# Estimates from a network trained on simulations for real and hypothetical materials

An isolated Pd solute atom in bismuth-II was studied in ML-r²SCAN+rVV10, where its solution energy relative to the elemental solute equals 0.21 eV.